Values estimated by a neural network for real and hypothetical materials (not first-principles results).

Within ML-r2SCAN, triclinic ordered Hf0.875Ti0.125O2 (P-1, no. 2) is found to have an elastic stiffness constant C33 of 331 GPa.

monoclinic Mg2HfNi9 (C2/m, no. 12) was studied in ML-r2SCAN, where its elastic stiffness constant C33 equals 280 GPa.

Ti14SbBi (P4/mmm) was studied in ML-r2SCAN, where its elastic stiffness constant C33 equals 144 GPa.

tetragonal MgCu2Ni (P4/mmm, no. 123) was studied in ML-r2SCAN, where its elastic stiffness constant C33 equals 171 GPa.

Within ML-r²SCAN+U, BaMnSnF6 (P3) is found to have an elastic stiffness constant C33 of 69 GPa.

triclinic Ga4Cu4Ni4Pd2Pt5 (P-1, no. 2) was studied in ML-r2SCAN, where its elastic stiffness constant C33 equals 274 GPa.

Within ML-r2SCAN, tetragonal Sr2SnAl7 (P-4m2, no. 115) is found to have an elastic stiffness constant C33 of 110 GPa.

Within ML-r2SCAN, orthorhombic Ni9Sb4Pt5 (Pmm2, no. 25) is found to have an elastic stiffness constant C33 of 267 GPa.

La8Fe2C (C2/m) was studied in ML-r2SCAN, where its elastic stiffness constant C33 equals 41 GPa.

C16H20CoO10 (P-1) was studied in ML-r²SCAN+rVV10, where its elastic stiffness constant C33 equals 50 GPa.

tetragonal MnSiSb2 (P-4m2, no. 115) was studied in ML-r²SCAN+rVV10, where its elastic stiffness constant C33 equals 77 GPa.

orthorhombic CaFe2SbN (Cmcm, no. 63) was studied in ML-r2SCAN, where its elastic stiffness constant C33 equals 172 GPa.

Within ML-r2SCAN, Li6FeN4 (P-1) is found to have an elastic stiffness constant C33 of 158 GPa.

TaZnPdPt (I41/a) was studied in ML-r2SCAN, where its elastic stiffness constant C33 equals 279 GPa.

tetragonal NdSeF (P4/nmm, no. 129) was studied in ML-r2SCAN, where its elastic stiffness constant C33 equals 150 GPa.

tetragonal LiBaSn4 (I4/mcm, no. 140) was studied in ML-r2SCAN, where its elastic stiffness constant C33 equals 59 GPa.